Machine-learning estimates for known or invented materials (not calculations).

BiScO3 (R3m) by ML-PBEsol+U => high-frequency relative permittivity 5.21
LuOCl (P4_2/m) by ML-HSE06 => high-frequency relative permittivity 3.52
KZnScS3 (Cmcm) by ML-HSE06 => high-frequency relative permittivity 4.74
Te3SeO8 (P-1) by ML-r²SCAN => r2SCAN-calculated ε_inf 4.56
SrAs4O9 (P4/n) by ML-PBEsol+U => high-frequency relative permittivity 3.71
AgInO2 (R-3m) by ML-r²SCANh => high-frequency relative permittivity 4.64
Ba2YAg5S6 (C2/m) by ML-HSE06 => high-frequency relative permittivity 6.00
Na4Zn3V3O12Cl (P-43n) by ML-r²SCAN => r2SCAN-calculated ε_inf 2.76